Estimated by a model fitted to DFT

MgMoN2 (0001) with an indium phosphide (110) overlayer by ML-r2SCAN+rVV10 -> work of separation 1.3 J/m^2
AuSn4 (010) with a tantalum diarsenide (20-1) overlayer by ML-r2SCAN+rVV10 -> work of separation 1 J/m^2